Estimated by a model fitted to DFT

[ML-HSE06] zinc-blende InP, P_In-Ti_In complex: fixed-charge binding energy (q = +3) = -0.5 eV
[surrogate HSE06] anatase (TiO2), Si on the Ti sublattice adjacent to one Mn atom in an interstitial position (remark: shallow levels aren't counted): +5/+4 level, VBM-referenced = 1.38 eV
[ML-estimated HSE06] zinc-blende SiGe, Se substituting for Ge paired with the F_i defect at nearest-neighbour distance, an ordered alloy: binding energy (attraction positive) for Se_Ge(+2) + F_i(-1) → Se_Ge–F_i(+1) = 1.05 eV
[ML-HSE06] cubic GaAs, substitutional Nb on the Ga site and the Cu_Ga substitutional defect side by side (remark: shallow levels aren't counted): location of ε(+1/0) above the valence band edge = 0.11 eV
[surrogate HSE06] HfZrO4 (Pc), complex of Si substituting for Zr and Te replacing an O atom, an ordered alloy (remark: shallow levels aren't counted): transition level above valence band (+8/+6) = 0.51 eV
[ML-predicted HSE06] monoclinic HfO2 (P21/c), Re on Hf's site next to interstitial Li (remark: shallow levels aren't counted): E(-1/-2) − E_VBM = 5.35 eV
[ML-predicted HSE06] monoclinic ZrO2, first-neighbour pair formed by Zn occupying one Zr site and substitutional Hf on the Zr site: binding energy evaluated at the host's own trapped hole's level = -0.02 eV
[estimated HSE06] bulk hexagonal BN, C substituting for B next to Ti at a B site: charge-conserving binding energy for C_B(-1) + Ti_B(-1) → C_B–Ti_B(-2) = 0.9 eV